Estimates, from a fitted model

props['intermetallic CoKSn2']['ML-estimated highest phonon frequency'] = '279 cm⁻¹'
PAu displays an ML-estimated highest phonon frequency of 12.7 THz.
In contrast, lead tin telluride (Pb0.29Sn0.71Te) has an ML-estimated highest phonon frequency of 35 cm⁻¹.
Does anyone have the ML-estimated highest phonon frequency of cesium iridium carbide (CsIrC2) handy?
It's 210 meV.
strontium terbium nickel telluride (SrTb2NiTe5)? ML-estimated highest zone-centre phonon frequency is 200 cm⁻¹.
lithium rubidium carbide (LiRbC2)    ML-estimated highest Raman-active frequency    2143 cm^-1